The numbers that follow are not calculations or measurements: all are machine-learned estimates of what the specified method would give. Some random noise has been added.

The ML-predicted r2SCAN+rVV10 result for the relaxed work of separation of Ni(001) in contact with O-ended PtCoO2(0001) (delafossite structure) across an interface containing Ti impurities at 8.3e14 cm⁻² (remark: this method has passed no lab check, and failed one on pairs that react) is 4.0 J/m².
The entry for AgMg(110) on Mg-ended aluminium diboride-type MgB2(0001) with 3/4 ML of H where the two meet (remark: this method has passed no lab check, and failed one on pairs that react) records the ML-predicted r2SCAN+rVV10 interfacial work of separation as 1.3 J/m².
Q: What is the ML-predicted HSE06 binding energy (neutral pair relative to its separate neutral parts, positive if bound) for cubic BN with an extra Al atom between lattice sites sitting right next to one Br atom in place of a host N atom? A: about -0.48 eV.
The table lists the ML-predicted r2SCAN+rVV10 interfacial work of separation for an overlayer of Ag(001) on delafossite-type PtCoO2(01-12) with 1.3e15 atoms/cm² of Mn at the buried interface (remark: this method has passed no lab check, and failed one on pairs that react) as 3.2 J/m².
At the ML-predicted HSE06 level, the association energy (energy released on pairing, with all species neutral) for a defect pair in zinc-blende GaP with a single S interstitial next to an interstitial Al atom is 1.7 eV.
The association energy (energy released on pairing, with all species neutral) for Ga at a site normally held by La paired with the Al vacancy at nearest-neighbour distance in rhombohedral LaAlO3, according to ML-predicted HSE06, is 1.1 eV.
For the nearest-neighbour pair of interstitial Cr and Re on the Al sublattice in wurtzite AlN (remark: all defects neutral), the pairwise binding energy at the ML-predicted HSE06 level of theory is 1.6 eV.
The binding energy (neutral pair relative to its separate neutral parts, positive if bound) for P substituting for Al immediately neighbouring substitutional Ta on the Al site in Al2O3 (R-3c), according to ML-predicted HSE06, is 2.56 eV.
The binding energy (separated minus paired, all defects neutral) that ML-predicted HSE06 assigns to germanium with a substitutional Fe atom sitting right next to one Zn atom in an interstitial position is 2.52 eV.
Based on ML-predicted r2SCAN, the segregation energy (energy change on moving the dopant from inside the semiconductor to its most stable interface site) for an interstitial W atom where Mo2B meets Si(001) (remark: an idealized interface) is estimated at -2.8 eV.
Going by ML-predicted HSE06, the binding energy (neutral pair relative to its separate neutral parts, positive if bound) for GaSb with an extra F atom between lattice sites sitting right next to Na substituting for Ga should be 1.3 eV.
In the ML-predicted r2SCAN+rVV10 description of the Pt(001)/wolframite-type InTaO4(010) junction incorporating 10.0 Zr atoms per square nanometre (remark: this method failed a lab check: a work of adhesion's change between two substrates), the relaxed work of separation (cost per unit area of detaching the film, with the impurity on the more favourable face) is about 3.54 J/m².
Next is the CuPd(110)/WO3(010) (monoclinic tungsten trioxide structure) stack with 7.2e14 atoms/cm² of N between the layers (remark: not checked against measurements), where ML-predicted r2SCAN puts the work of separation after relaxation at about 0.08 J/m2.
With ML-predicted r2SCAN, the relaxed work of separation (cost per unit area of detaching the film, with the impurity on the more favourable face) for Mo(110)/TaN-ended ε-Fe2N-type Ta2N(11-21) with B at a dose of 7.8e14 cm^-2 between film and substrate (remark: not checked against measurements) is 4.7 J/m².
